Surrogate-model predictions

{"compound": "zinc-blende GaAs", "system": "Cr_i interstitial beside B substituting for Ga", "method": "estimated HSE06", "remark": "shallow levels aren't counted", "transition level above valence band (+2/+1) [eV]": 0.1}
{"compound": "bulk 2H-WSe2", "system": "nearest-neighbour configuration of one O atom in an interstitial position and Li at an interstitial site", "method": "ML-HSE06", "remark": "shallow levels aren't counted", "ε(+1/-1) referenced to the valence band edge [eV]": 0.84}
{"compound": "C", "space_group": "Fd-3m", "system": "Cl on C's site next to O on C's site", "method": "ML-HSE06", "remark": "shallow levels aren't counted", "0/-1 level relative to the VBM [eV]": 3.74}
{"compound": "4H-SiC", "space_group": "P63mc", "system": "Au on C's site next to interstitial Cr", "method": "ML-HSE06", "neutral-state association energy [eV]": 3.06}
{"compound": "rhombohedral LiTaO3", "system": "Si in interstitial configuration in the +2 charge state", "method": "surrogate r2SCAN", "migration enthalpy [eV]": 1.48}
{"compound": "wurtzite AlN", "space_group": "P63mc", "system": "tin in place of one aluminum atom beside a C_Al substitution", "method": "ML-HSE06", "binding energy (attraction positive) for C_Al(+1) + Sn_Al(+1) → C_Al–Sn_Al(+2) [eV]": -0.13}
{"compound": "crystalline InGaZnO4, with Ga and Zn ordered in rows", "system": "nearest-neighbor pair of a Zn vacancy and K in place of one Zn atom", "method": "ML-predicted HSE06", "binding energy (positive if they attract) (K_Zn(-1) + v_Zn(+1) → K_Zn–v_Zn(0)) [eV]": 1.6}
{"compound": "zinc-blende InP", "space_group": "F-43m", "system": "complex of Be on the In sublattice and the Ga-on-P substitution at nearest-neighbour separation", "method": "surrogate HSE06", "binding energy (positive if they attract) (Be_In(-1) + Ga_P(+4) → Be_In–Ga_P(+3)) [eV]": 1.99}
{"compound": "α-quartz SiO2", "space_group": "P3221", "system": "C on O's site next to Cu on Si's site", "method": "ML-predicted HSE06", "defect-pair binding energy for C_O(0) + Cu_Si(-2) → C_O–Cu_Si(-2) [eV]": 2.05}
{"compound": "rutile (TiO2)", "system": "Nb on the Ti site next to interstitial Cl", "method": "surrogate HSE06", "binding energy associated with Nb_Ti(+1) + Cl_i(0) → Nb_Ti–Cl_i(+1) [eV]": 0.04}
{"compound": "rhombohedral LaAlO3", "system": "C on Al's site next to interstitial H", "method": "ML-predicted HSE06", "remark": "shallow levels aren't counted", "transition level above valence band (+2/0) [eV]": 3.49}
{"compound": "Al2O3", "space_group": "R-3c", "system": "mobile interstitial Sb [+1], corundum", "method": "ML-predicted r2SCAN", "migration barrier [eV]": 2.19}
{"compound": "HfZrO4", "space_group": "Pc", "system": "In_Zr-Zn_Zr complex, an ordered alloy", "method": "ML-estimated HSE06", "remark": "shallow levels aren't counted", "(-1/-3) level measured from the valence band maximum [eV]": 1.46}
{"compound": "Ga2O3", "space_group": "C2/m", "system": "W migration by the vacancy mechanism, β-phase, on Ga's site, paired with a vacancy of Ga, charge -2", "method": "ML-predicted r2SCAN", "diffusion barrier [eV]": 2.97}
{"compound": "silicon", "system": "Au_Si-Sn_Si complex", "method": "ML-HSE06", "remark": "shallow levels aren't counted", "ε(+1/0) above the valence band maximum [eV]": 0.26}
{"compound": "GeO2", "space_group": "P42/mnm", "system": "interstitial calcium diffusion, rutile, charge +2", "method": "estimated HSE06", "migration barrier [eV]": 0.43}